K₂Se (110) (Fm-3m) on top of Ga₂O₃ (0001) (R-3c)
functional: ML-r2SCAN+rVV10 with HSE06 band edges
valence band offset E_v(K₂Se) − E_v(Ga₂O₃): 2.1 eV

Pna21 MgSiN2(010) on Cmc21 Si2N2O(100)
functional: ML-r2SCAN+rVV10 with HSE06 band edges
valence band offset E_v(MgSiN₂) − E_v(Si₂N₂O): 0.9 eV

SnTe (100) (Fm-3m) on top of CaSe (100) (Fm-3m), fit 2
functional: ML-r2SCAN+rVV10 with HSE06 band edges
valence band offset E_v(SnTe) − E_v(CaSe): 1.6 eV

Pm-3m RbCaF3(110) on I-42d SiO2(100)
functional: ML-r2SCAN+rVV10 with HSE06 band edges
valence band offset E_v(RbCaF₃) − E_v(SiO₂): -0.2 eV

CaF₂ (110) (Fm-3m) on top of InP (110) (F-43m)
functional: ML-r2SCAN+rVV10 with HSE06 band edges
valence band offset E_v(CaF₂) − E_v(InP): -5.1 eV

Fm-3m AgCl(100) on R-3m Bi2Te2Se(0001)
functional: ML-r2SCAN+rVV10 with HSE06 band edges
valence band offset E_v(AgCl) − E_v(Bi₂Te₂Se): -0.2 eV

AlN (10-10) (P6₃mc) on top of SiC₂N₄ (100) (Pn-3m)
functional: ML-r2SCAN+rVV10 with HSE06 band edges
valence band offset E_v(AlN) − E_v(SiC₂N₄): 0.0 eV

ZrSe₃ (001) (P2₁/m) on top of MgBe₂N₂ (0001) (P-3m1), fit 2
functional: ML-r2SCAN+rVV10 with HSE06 band edges
valence band offset E_v(ZrSe₃) − E_v(MgBe₂N₂): -0.1 eV

I4mm Pb2ZrTiO6(100) [perovskite (110)] on P63/mmc MoSe2(0001)
functional: ML-r2SCAN+rVV10 with HSE06 band edges
valence band offset E_v(Pb₂ZrTiO₆) − E_v(MoSe₂): -1.0 eV

Ge (110) (Fd-3m) on top of Si₂CN₄ (100) (Aea2)
functional: ML-r2SCAN+rVV10 with HSE06 band edges
valence band offset E_v(Ge) − E_v(Si₂CN₄): 2.4 eV

BaZnOS (110) (Cmcm) on top of Ge (110) (Fd-3m)
functional: ML-r2SCAN+rVV10 with HSE06 band edges
valence band offset E_v(BaZnOS) − E_v(Ge): -1.7 eV

MoS₂ (0001) (P6₃/mmc) on top of K₂Pt (111) (Fm-3m)
functional: ML-r2SCAN+rVV10 with HSE06 band edges
valence band offset E_v(MoS₂) − E_v(K₂Pt): -0.8 eV